A fitted model's guesses for materials that may not exist.

| Formula | Theory | Remark | Material density [g/cc] |
|---|---|---|---|
| a-Ge–As–Te (39 at.% Ge, 30 at.% As and 31 at.% Te) | ML-r2SCAN+rVV10 | a learned potential made the glass | 5.27 |
| a-BiHfTiOx (Bi:Hf:Ti = 54:24:22) | ML-r2SCAN+rVV10 | a learned potential made the glass | 8.03 |